A fitted model's guesses (not calculations)

Y2Sr3P4 (space group Pnma, No. 62), Sr hopping between interstitial positions, ion charge: 3, path: the easiest by ML-HSE06 on a learned potential's paths => barrier height for migration 0.6 eV
CsThSe2F (space group P21/m), F migration by the vacancy mechanism, charge: -1, path: the easiest by ML-HSE06 on a learned potential's paths => barrier height for migration 0.9 eV
W5Co12Ta5 (space group I4/mmm, No. 139), Ta diffusion via vacancies, path: the easiest by ML-r2SCAN on a learned potential's paths => barrier height for migration 2.0 eV
Cd(VO)2(AsO4)2 (space group R-3m), Cd migration by the vacancy mechanism, charge: 2, path: the easiest by ML-HSE06 on a learned potential's paths => barrier height for migration 2.3 eV
Ga2CdGeAs4 (space group I-42m, No. 121), Cd hopping between interstitial positions, ion charge: 2, path: the easiest by ML-HSE06 on a learned potential's paths => barrier height for migration 0.5 eV
Ni2Ce7O16 (space group I4_1/amd, No. 141), O diffusion via vacancies, ion charge: -2, path: the easiest by ML-HSE06 on a learned potential's paths => barrier height for migration 0.6 eV
Hf2Lu2O7 (space group P-4b2, No. 117), Lu diffusion via vacancies, ion charge: 3, path: the easiest by ML-r2SCAN on a learned potential's paths => barrier height for migration 2.3 eV
VAg3Se4 (space group P-43n, No. 218), Ag hopping between interstitial positions, ion charge: 1, path: the easiest by ML-r2SCAN on a learned potential's paths => barrier height for migration 0.2 eV
IrNiF6 (space group R-3, No. 148), F diffusion via vacancies, ion charge: -1, path: the easiest by ML-HSE06 on a learned potential's paths => barrier height for migration 0.9 eV
TlGeSe3 (space group P-1), Ge migration by the interstitial mechanism, charge: 3, path: the easiest by ML-HSE06 on a learned potential's paths => barrier height for migration 0.6 eV
CaMn2O(PO4)2 (space group C2), Ca migration by the vacancy mechanism, charge: 2, path: the easiest by ML-r2SCAN+U on a learned potential's paths => barrier height for migration 2.3 eV
ordered MgTe0.25Se0.5S0.25 (space group P-4m2, No. 115), S diffusion via vacancies, ion charge: -2, path: the easiest by ML-HSE06 on a learned potential's paths => barrier height for migration 1.5 eV
Zn2SiO4 (space group Pbcn, No. 60), Zn diffusion via vacancies, ion charge: 2, path: the easiest by ML-HSE06 on a learned potential's paths => barrier height for migration 0.6 eV
Y2GeAs3 (space group P-3m1), Y migration by the interstitial mechanism, path: the easiest by ML-r2SCAN on a learned potential's paths => barrier height for migration 1.1 eV
PtO (space group P-62m, No. 189), O diffusion via vacancies, path: the easiest by ML-r2SCAN on a learned potential's paths => barrier height for migration 2.4 eV
ordered HgGeSb0.5P1.5 (space group C2, No. 5), Hg hopping between interstitial positions, ion charge: 2, path: the easiest by ML-HSE06 on a learned potential's paths => barrier height for migration 0.5 eV